Rough figures, taken from calculations and perturbed at random

approximate HSE06 hybrid DFT run on α-germanium, complex formed by substitutional Si and a Ge vacancy finished: complex binding energy (positive means attraction) for E_F at the VBM = -0.18 eV
approximate HSE06 hybrid DFT run on α-Al2O3 (R-3c), Ge on Al's site next to La on Al's site finished: complex binding energy (positive means attraction) for (Ge_Al–La_Al)^+ from Ge_Al^+ + La_Al^0 = 0.38 eV
approximate HSE06 hybrid DFT run on hafnium orthosilicate (I4_1/amd, #141), complex formed by Al replacing Si and B replacing Si (remark: Al_Si–B_Si can rearrange into a lower defect) finished: complex binding energy (positive means attraction) for (Al_Si–B_Si)^2- from Al_Si^- + B_Si^- = -0.78 eV
approximate HSE06 hybrid DFT run on wurtzite zinc(II) oxide, complex formed by F replacing O and Na replacing Zn (remark: a level of Na_Zn may be missing) finished: complex binding energy (positive means attraction) for E_F at the CBM = 0.81 eV
approximate HSE06 hybrid DFT run on monoclinic gallia, complex formed by an O vacancy defect and an O vacancy defect (remark: v_O–v_O(+4) has rearranged away from the named sites) finished: complex binding energy (positive means attraction) for (Vac_O–Vac_O)^4+ from Vac_O^2+ + Vac_O^2+ = -0.61 eV
approximate HSE06 hybrid DFT run on c-indium sesquioxide, complex formed by F replacing O and Mg replacing In finished: complex binding energy (positive means attraction) for E_F at midgap = 1.08 eV
approximate HSE06 hybrid DFT run on zinc-blende InP (F-43m), Be on In's site next to Be on In's site (remark: the host may rearrange around Be_In–Be_In(0)) finished: complex binding energy (positive means attraction) for neutral pair from neutral constituents = 0.67 eV
approximate HSE06 hybrid DFT run on zinc-blende Si0.5Ge0.5 (F-43m, #216), complex formed by a Ge vacancy defect and a Si vacancy defect, ordered alloy (remark: v_Ge–v_Si can rearrange into a lower defect; v_Ge(-1) can rearrange into a lower defect) finished: complex binding energy (positive means attraction) for (Vac_Ge–Vac_Si)^2- from Vac_Ge^- + Vac_Si^- = 1.85 eV
approximate HSE06 hybrid DFT run on indium gallium zinc oxide (P2/m, #10), complex formed by Al replacing Ga and Mg replacing Zn, ordered alloy finished: complex binding energy (positive means attraction) for neutral pair from neutral constituents = 0.01 eV
approximate HSE06 hybrid DFT run on HfZrO4 (Pc), Mg on Hf's site next to Sc on Hf's site, an ordered alloy (remark: the host may rearrange around Mg_Hf–Sc_Hf(+1); the host may rearrange around Mg_Hf(+1); a lower state of Mg_Hf(+1) may be missing) finished: complex binding energy (positive means attraction) for (Mg_Hf–Sc_Hf)^+ from Mg_Hf^+ + Sc_Hf^0 = 1.08 eV
approximate HSE06 hybrid DFT run on alpha-quartz SiO2 (P3221), B on Si's site next to interstitial Na finished: complex binding energy (positive means attraction) for E_F at midgap = 1.45 eV
approximate HSE06 hybrid DFT run on monoclinic zirconium oxide (P2_1/c, #14), complex formed by Ti replacing Zr and an O vacancy defect finished: complex binding energy (positive means attraction) for neutral pair from neutral constituents = 0.83 eV
approximate HSE06 hybrid DFT run on CaF2 (Fm-3m), interstitial H next to interstitial H finished: complex binding energy (positive means attraction) for (H_i–H_i)^2- from H_i^- + H_i^- = -0.41 eV
approximate HSE06 hybrid DFT run on zinc-blende gallium(III) arsenide (F-43m, #216), complex formed by S replacing As and a Ga vacancy defect (remark: v_Ga can rearrange into a lower defect) finished: complex binding energy (positive means attraction) for E_F at midgap = 1.33 eV
approximate HSE06 hybrid DFT run on zinc-blende ZnS (F-43m), vacancy of Zn next to a vacancy of Zn (remark: v_Zn–v_Zn(-4) is lower with its parts further apart; v_Zn–v_Zn(-4) may not be converged; v_Zn–v_Zn can rearrange into a lower defect) finished: complex binding energy (positive means attraction) for E_F at the CBM = -1.95 eV
approximate HSE06 hybrid DFT run on zinc-blende ZnTe, complex formed by Al replacing Zn and Cl replacing Te (remark: Al_Zn–Cl_Te can rearrange into a lower defect) finished: complex binding energy (positive means attraction) for (Al_Zn–Cl_Te)^2+ from Al_Zn^+ + Cl_Te^+ = 0.08 eV